Estimated by a model fitted to DFT

According to ML-predicted r²SCAN+rVV10, the Sr₂GeSe₄(010)/CuGaTe₂(110) interface has a work of separation of 0.65 J/m^2.
According to ML-predicted r²SCAN+rVV10, the Mo₅Ge₃(110)/InSbS₃(001) interface (remark: this method failed a lab check: work of separation) has a work of separation of 1.98 J/m^2.
At the ML-predicted r²SCAN+rVV10 level, the hexagonal GaN(112̄0)/ThO₂(110) interface shows a work of separation of 1.32 J/m^2.
According to ML-predicted r²SCAN+rVV10, the YGa₂(0001)/SrV₂O₆(100) interface (remark: this method failed a lab check: work of separation) has a work of separation of 2.15 J/m^2.
At the ML-predicted r²SCAN+rVV10 level, the YB₄(110)/CaF₂(111) interface (remark: this method failed a lab check: work of separation) shows a work of separation of 1.06 J/m^2.
According to ML-predicted r²SCAN+rVV10, the IrO₂(110)/tetragonal YSi₂(001) interface has a work of separation of 3.41 J/m^2.
At the ML-predicted r²SCAN+rVV10 level, the BPO₄(100)/hexagonal CdS(101̄0) interface shows a work of separation of 0.47 J/m^2.
According to ML-predicted r²SCAN+rVV10, the Rb₂P₃(001)/CaMg₂N₂(0001) interface has a work of separation of 0.24 J/m^2.
According to ML-predicted r²SCAN+rVV10, the PrPt₂(111)/ScPd₃(111) interface has a work of separation of 3.24 J/m^2.
At the ML-predicted r²SCAN+rVV10 level, the cubic La(100)/BaTe(100) interface (remark: this method failed a lab check: work of separation) shows a work of separation of 0.8 J/m^2.
According to ML-predicted r²SCAN+rVV10, the IrSi(101)/Fe₂B(211) interface has a work of separation of 4.25 J/m^2.
According to ML-predicted r²SCAN+rVV10, Cd(0001) on Sr-ended SrHfO3(010) (orthorhombic perovskite structure) (remark: this method failed a lab check: a work of adhesion's change between two substrates) has a work of separation of 0.7 J/m^2.
According to ML-predicted r²SCAN+rVV10, R-3m YOF(0001) on I-42d SiO2(101) has a work of separation of 1.77 J/m^2.
According to ML-predicted r²SCAN+rVV10, the Pt(111)/KInTe₂(211) interface (remark: this method failed a lab check: work of separation) has a work of separation of 1.48 J/m^2.
At the ML-predicted r²SCAN+rVV10 level, the WC(112̄0)/YNi₂(111) interface shows a work of separation of 3.99 J/m^2.
According to ML-predicted r²SCAN+rVV10, the LaRh(010)/Ti₂O(011̄1) interface has a work of separation of 2.06 J/m^2.